Surrogate-model predictions for materials that may not exist:

Te-Ca-As glass (20 at.% Ca and 19 at.% As, balance Te)
functional: ML-r²SCAN+rVV10
remark: a learned potential made the glass
dens.: 5.0 g/cm³

tungsten tantalum niobium yttrium oxide glass (W0.36Ta0.31Nb0.23Y0.1O2.58)
functional: ML-r²SCAN+rVV10
remark: a learned potential made the glass
dens.: 5.7 g/cm³

amorphous As67Te28Se5
functional: ML-r²SCAN+rVV10
remark: a learned potential made the glass
dens.: 5.1 g/cm³

amorphous As20Ge8Se38Te34
functional: ML-r²SCAN+rVV10
remark: a learned potential made the glass
dens.: 4.9 g/cm³

boron zinc gallium oxide glass (B0.53Zn0.43Ga0.04O1.285)
functional: ML-r²SCAN+rVV10
remark: a learned potential made the glass
dens.: 3.7 g/cm³

amorphous As34Se66
functional: ML-r²SCAN+rVV10
remark: a learned potential made the glass
dens.: 4.4 g/cm³

amorphous Si81Mg10Al9 oxide
functional: ML-r²SCAN+rVV10
remark: a learned potential made the glass
dens.: 2.3 g/cm³

LaAlON glass (26.9 at.% La, 17.2 at.% Al, 35.8 at.% O and 20.1 at.% N)
functional: ML-r²SCAN+rVV10
remark: a learned potential made the glass
dens.: 5.4 g/cm³

amorphous Ti41Ta35Si13Ba11 oxide
functional: ML-r²SCAN+rVV10
remark: a learned potential made the glass
dens.: 5.4 g/cm³

amorphous Te68Al32 oxide
functional: ML-r²SCAN+rVV10
remark: a learned potential made the glass
dens.: 4.9 g/cm³

amorphous Si57S24Y19
functional: ML-r²SCAN+rVV10
remark: a learned potential made the glass
dens.: 3.7 g/cm³

Si₀.₇₅Y₀.₁₅Al₀.₁Ox glass
functional: ML-r²SCAN+rVV10
remark: a learned potential made the glass
dens.: 2.8 g/cm³

Y₀.₆₈P₀.₁₈Hf₀.₁₄Ox glass
functional: ML-r²SCAN+rVV10
remark: a learned potential made the glass
dens.: 5.4 g/cm³

germanium barium oxide glass (Ge0.53Ba0.47O1.53)
functional: ML-r²SCAN+rVV10
remark: a learned potential made the glass
dens.: 5.0 g/cm³

titanium hafnium zinc aluminum oxide glass (Ti0.62Hf0.2Zn0.09Al0.09O1.865)
functional: ML-r²SCAN+rVV10
remark: a learned potential made the glass
dens.: 5.3 g/cm³

amorphous W25Se75
functional: ML-r²SCAN+rVV10
remark: a learned potential made the glass
dens.: 6.1 g/cm³

yttrium tungsten indium oxide glass (Y0.59W0.23In0.18O1.845)
functional: ML-r²SCAN+rVV10
remark: a learned potential made the glass
dens.: 6.1 g/cm³

zinc aluminum hafnium gallium oxide glass (Zn0.49Al0.19Hf0.16Ga0.16O1.335)
functional: ML-r²SCAN+rVV10
remark: a learned potential made the glass
dens.: 5.8 g/cm³

Te-Ga-Ge glass (39 at.% Ga and 15 at.% Ge, balance Te)
functional: ML-r²SCAN+rVV10
remark: a learned potential made the glass
dens.: 5.4 g/cm³

indium gallium sodium oxide glass (In0.6Ga0.31Na0.09O1.41)
functional: ML-r²SCAN+rVV10
remark: a learned potential made the glass
dens.: 6.1 g/cm³

Ni-P-Ta-W glass (29 at.% P, 18 at.% Ta and 5 at.% W, balance Ni)
functional: ML-r²SCAN
remark: a learned potential made the glass
dens.: 10.3 g/cm³

Pb4Co glass
functional: ML-r²SCAN
remark: a learned potential made the glass
dens.: 9.2 g/cm³

gallium zinc silicon oxide glass (Ga0.64Zn0.22Si0.14O1.46)
functional: ML-r²SCAN+rVV10
remark: a learned potential made the glass
dens.: 4.8 g/cm³

W-B-Ta-Y glass (32 at.% B, 13 at.% Ta and 8 at.% Y, balance W)
functional: ML-r²SCAN
remark: a learned potential made the glass
dens.: 14.0 g/cm³

amorphous As14Hf10Si76
functional: ML-r²SCAN+rVV10
remark: a learned potential made the glass
dens.: 4.7 g/cm³

zirconium barium silicon oxide glass (Zr0.66Ba0.24Si0.1O1.76)
functional: ML-r²SCAN+rVV10
remark: a learned potential made the glass
dens.: 5.1 g/cm³

silicon calcium strontium oxide glass (Si0.43Ca0.35Sr0.22O1.43)
functional: ML-r²SCAN+rVV10
remark: a learned potential made the glass
dens.: 3.2 g/cm³

Hf-La-Mg-O glass (cation ratio Hf:La:Mg = 76:15:9)
functional: ML-r²SCAN+rVV10
remark: a learned potential made the glass
dens.: 8.6 g/cm³

silicon sodium titanium oxide glass (Si0.61Na0.22Ti0.17O1.67)
functional: ML-r²SCAN+rVV10
remark: a learned potential made the glass
dens.: 2.5 g/cm³

ITZO glass (Sn:In:Zn = 70:26:4)
functional: ML-r²SCAN+rVV10
remark: a learned potential made the glass
dens.: 6.6 g/cm³

amorphous W61Si39 oxynitride with 12% N
functional: ML-r²SCAN+rVV10
remark: a learned potential made the glass
dens.: 4.9 g/cm³

Ge-Te-In-Se glass (32 at.% Te, 8 at.% In and 5 at.% Se, balance Ge)
functional: ML-r²SCAN+rVV10
remark: a learned potential made the glass
dens.: 5.5 g/cm³